Estimates only: a machine-learned model predicted what each named method would give, and no value below is a calculation or measurement. Some random noise has been added.

In this work, the attachment energy (one extra neutral interstitial joining a neutral cluster, positive if bound) for one Zn atom in an interstitial position added to the dopant-decorated vacancy C2V in germanium at the ML-predicted HSE06 level is 4.9 eV.
If ML-predicted HSE06 is used for a substitutional Ta atom and a single Ni interstitial in adjacent positions in the germanium lattice, the resulting neutral-pair binding energy is about 1.9 eV.
Q: What is the ML-predicted HSE06 binding energy for a complex of an extra vanadium atom between lattice sites and a single Nb interstitial at nearest-neighbour separation in SiGe (remark: all defects neutral)? A: about 0.4 eV.
This section concerns a complex of the N-on-Si substitution and H at an interstitial site at nearest-neighbour separation in SiGe (F-43m) (remark: all defects neutral), whose pairwise binding energy in ML-predicted HSE06 is 1.97 eV.
Checked the ML-predicted HSE06 binding energy of the added interstitial for the complex formed when the Co interstitial joins a dopant-vacancy complex of composition Bi2V in silicon (remark: all defects neutral) and got about 1.9 eV.
The ML-predicted HSE06 number for the capture energy (drop in energy on adding one neutral interstitial to the neutral cluster) of one B atom in an interstitial position held at the vacancy-dopant cluster BeV in Ge (Fd-3m) is 5.28 eV.
